Estimates for ideal, clean interfaces

film of HgIn(101̄4) on MoP₂(111) | estimated r2SCAN+rVV10 | work of separation 1.51 J/m2
film of Ta₂Se(001) on PdHg(101) | estimated r2SCAN+rVV10 | work of separation 0.8 J/m2
film of Ta(111) on TaN(101̄1) (P6̄m2) | estimated r2SCAN+rVV10 | work of separation 4.98 J/m2
film of TaSb₂(101̄) on Ta₂N(0001) | estimated r2SCAN+rVV10 | work of separation 2.65 J/m2
film of Rh(100) on CoSn(202̄1) | estimated r2SCAN+rVV10 | work of separation 3.86 J/m2
P42/mnm IrO2(110) on P212121 KAs(001) | estimated r2SCAN+rVV10 (remark: this method failed a lab check: work of separation) | work of separation 1.25 J/m2
film of Nb₃Te₄(101̄0) on NaI(110) | estimated r2SCAN+rVV10 (remark: this method failed a lab check: work of separation) | work of separation 0.48 J/m2
film of CuGaS₂(101) on SrGeTeO₆(0001) | estimated r2SCAN+rVV10 | work of separation 0.47 J/m2
Pm-3m HoRh(110) on Pm-3m ScRh3(111) | estimated r2SCAN+rVV10 | work of separation 3.47 J/m2
film of Cr(100) on Sc₂O₂S(0001) | estimated r2SCAN+rVV10 (remark: this method failed a lab check: work of separation) | work of separation 1.82 J/m2
film of NbP(101) on Ti₃B₄(001) | estimated r2SCAN+rVV10 | work of separation 3.82 J/m2
film of HfMo₂(111) on Al(111) | estimated r2SCAN+rVV10 | work of separation 4.19 J/m2
film of Cu₂SiS₃(010) on Sr₃BiN(110) | estimated r2SCAN+rVV10 | work of separation 1.17 J/m2
film of BaAg₂(011) on RbDyS₂(101̄4) | estimated r2SCAN+rVV10 (remark: this method failed a lab check: work of separation) | work of separation 0.91 J/m2
film of Pt(110) on SnO(001) | estimated r2SCAN+rVV10 (remark: this method failed a lab check: work of separation) | work of separation 2.41 J/m2
Pd(111)/V-ended SrVO₃(001) (cubic perovskite type) interface | estimated r2SCAN+rVV10 (remark: this method has passed no lab check, and failed one on pairs that react) | work of separation 1.57 J/m2
film of Co₂FeSi(110) on InTe(110) | estimated r2SCAN+rVV10 | work of separation 1.88 J/m2
film of PtAl(100) on Cu₂ZnSnS₄(100) | estimated r2SCAN+rVV10 (remark: this method failed a lab check: work of separation) | work of separation 1.38 J/m2
film of SrY₂O₄(001) on rhombohedral BaTiO₃(112̄0) | estimated r2SCAN+rVV10 | work of separation 1.55 J/m2
film of VNi₃(101) on Cu₂MgSiSe₄(110) | estimated r2SCAN+rVV10 (remark: this method failed a lab check: work of separation) | work of separation 2.38 J/m2
film of K₂PtCl₄(201) on InGaAs₂(100) [zincblende (110)] | estimated r2SCAN+rVV10 | work of separation 0.28 J/m2
film of ZnTe(110) on NiFe₂O₄(100) [spinel (110)] | estimated r2SCAN+rVV10 | work of separation 1.17 J/m2
F-43m ZnS(100) on P4/nmm BiOF(001) | estimated r2SCAN+rVV10 | work of separation 0.64 J/m2
Ta(110)/CaSnO₃(001) (orthorhombic perovskite type) interface | estimated r2SCAN+rVV10 (remark: this method failed a lab check: a work of adhesion's change between two substrates) | work of separation 4.23 J/m2
film of V₃Ge(100) on AgCoO₂(0001) | estimated r2SCAN+rVV10 (remark: this method failed a lab check: work of separation) | work of separation 2.63 J/m2
film of Cu₂GeTe₃(010) on Cu₂HgSiTe₄(001) | estimated r2SCAN+rVV10 (remark: this method failed a lab check: work of separation) | work of separation 0.38 J/m2
film of Rh(111) on NbTe₄(100) | estimated r2SCAN+rVV10 | work of separation 1.74 J/m2
film of Pd(111) on LiPb(101̄1) | estimated r2SCAN+rVV10 | work of separation 2.56 J/m2
F-43m InP(110) on Fd-3m ZnAl2S4(110) | estimated r2SCAN+rVV10 | work of separation 0.62 J/m2
film of CoGa₃(111) on Cu₃Au(111) | estimated r2SCAN+rVV10 | work of separation 2.37 J/m2
film of Ta₄N₅(001) on AgTaF₆(001) | estimated r2SCAN+rVV10 (remark: this method failed a lab check: work of separation) | work of separation 1.4 J/m2
film of YbIn(100) on BaF₂(111) | estimated r2SCAN+rVV10 (remark: this method failed a lab check: work of separation) | work of separation 0.76 J/m2